Machine-learning estimates, not calculations

## Pm-3n Nb3Ge(100) on P63/mmc Li3P(0001)
ML-estimated r2SCAN+rVV10 results
remark: this method failed a lab check: work of separation
work of separation: 1.76 J/m²

## hexagonal Ti(10-10)/cubic Na2Se(111) stack
ML-estimated r2SCAN+rVV10 results
remark: this method failed a lab check: work of separation
work of separation: 0.94 J/m²

## R-3m Bi4Se3(0001) on Pm-3m TbZn(111)
ML-estimated r2SCAN+rVV10 results
work of separation: 2.78 J/m²

## orthorhombic Sb2S3(100)/tetragonal Si3Ge(110) [diamond structure (100)] stack
ML-estimated r2SCAN+rVV10 results
work of separation: 1.04 J/m²

## Fm-3m Ag(111) on R-3m Sr3V2O8(01-15)
ML-estimated r2SCAN+rVV10 results
remark: this method failed a lab check: work of separation
work of separation: 0.73 J/m²

## P4/mmm MnGa(001) on P4/mmm MnIr(101)
ML-estimated r2SCAN+rVV10 results
work of separation: 4.08 J/m²

## hexagonal LaGa2(0001)/hexagonal Cr2AlC(10-10) stack
ML-estimated r2SCAN+rVV10 results
work of separation: 1.93 J/m²

## Pm-3m MgPd(111) on Immm V3B4(110)
ML-estimated r2SCAN+rVV10 results
work of separation: 3.06 J/m²